Values estimated by a neural network for materials that may not exist (not calculations)

## Cs₂OsO₂F₄ in No. 139
ML-HSE06 results
predicted band gap: 3.2 eV

## SnTe₄ (tin telluride) in No. 88
ML-DD-RSH-CAM with spin-orbit coupling results
predicted band gap: 0.3 eV

## BaYGa3O7 in Cmm2
ML-HSE06 results
predicted band gap: 5.0 eV

## SeY₂Ti₄O₁₂ in No. 38
ML-HSE06 results
predicted band gap: 2.5 eV

## Fe₅Sn(VO₄)₆ in No. 146
ML-HSE06 results
predicted band gap: 1.1 eV

## Ca₄Ta₂O₉ (calcium tantalum oxide) in No. 14
ML-HSE06 results
predicted band gap: 5.6 eV

## Cs6HfBe4F18 in I4/mcm
ML-HSE06 results
predicted band gap: 8.8 eV

## Fr2PdI2Cl4 in I4/mmm
ML-DD-r²SCANH with spin-orbit coupling results
predicted band gap: 1.6 eV

## C₆H₆CdN₄ in No. 2
ML-DD-r²SCANH with spin-orbit coupling results
predicted band gap: 6.8 eV

## Ca₃SiTc₃Ge₃O₁₇ in No. 4
ML-HSE06 results
predicted band gap: 3.0 eV

## Mn₃TaTe₈ (manganese tantalum telluride) in No. 12
ML-HSE06 results
predicted band gap: 0.0 eV

## HgZnSi2As3P in P1
ML-HSE06 with spin-orbit coupling results
predicted band gap: 1.6 eV

## Rb2BeCdAsP in P21/c
ML-HSE06 results
predicted band gap: 1.8 eV

## KRbTeO₄ in No. 160
ML-HSE06 results
predicted band gap: 4.5 eV

## SiB₂O₅ in No. 15
ML-HSE06 results
predicted band gap: 8.1 eV

## BaSrSbF in P21
ML-HSE06 results
predicted band gap: 1.8 eV

## Ba₂SiS₄ (barium thiosilicate) in No. 40
ML-HSE06 results
predicted band gap: 4.1 eV

## B₆H₆NBr in No. 11
ML-HSE06 results
predicted band gap: 5.1 eV

## Sn₃Si₂S₆ in No. 167
ML-HSE06 results
predicted band gap: 2.2 eV

## Ca₂PdH₄ (calcium palladium hydride) in No. 62
ML-HSE06 results
predicted band gap: 2.2 eV

## NbVO₅ (niobium vanadium oxide) in No. 85
ML-HSE06 results
predicted band gap: 3.3 eV

## YRhMo₃Se₁₂ (yttrium rhodium molybdenum selenide) in No. 146
ML-HSE06+D3 results
predicted band gap: 1.3 eV

## Bi₄As₃NO₁₂ in No. 115
ML-G0W0 with spin-orbit coupling results
predicted band gap: 3.8 eV

## Ca₃Ce₂LaP₆ (calcium cerium lanthanum phosphide) in No. 12
ML-HSE06 results
predicted band gap: 0.3 eV

## CrNi₂Pd₃Se (chromium nickel palladium selenide) in No. 3
ML-HSE06 results
predicted band gap: 0.0 eV

## BaTa₂N₄ (barium tantalum nitride) in No. 14
ML-HSE06 results
predicted band gap: 3.4 eV

## KLiNb2O4 in P63/mmc
ML-HSE06 results
predicted band gap: 2.2 eV

## Ba2O2AsPH2 in P21/m
ML-DD-RSH-CAM with spin-orbit coupling results
predicted band gap: 3.2 eV

## PuMo6Se8 in R-3
ML-HSE06 results
predicted band gap: 0.0 eV

## Pb₂(PO₄)I in No. 14
ML-HSE06 results
predicted band gap: 3.8 eV

## CsYTe2 in C2/c
ML-HSE06 results
predicted band gap: 2.2 eV

## C16H18NZnSe2 in P1
ML-HSE06 results
predicted band gap: 3.0 eV